Compound & Space group & System & Functional & Work function [eV] \\
\hline
Sc₄Zn₁₀FePd₁₄ & No. 71 & (1 0 1) face & ML-r2SCAN & 4.30 \\
Pd2MnSb & I4/mmm & (114) surface & ML-r2SCAN & 4.42 \\
TaW6N8 & P63/mmc & (20-23) surface & ML-r2SCAN & 4.59 \\
Hf₂RePt & No. 225 & (1 1 0) face & ML-r2SCAN & 4.35 \\
NbMnRuIr & F-43m & (210) surface & ML-r2SCAN & 4.12 \\
PtIn2 & Fm-3m & (111) surface & ML-r2SCAN & 4.13 \\
CrNi₃Pd & No. 2 & (1̄ 1 1) face & ML-r2SCAN & 4.76 \\
Ge₂NbO₆ & No. 166 & (101̄7) face & ML-PBEsol & 4.90 \\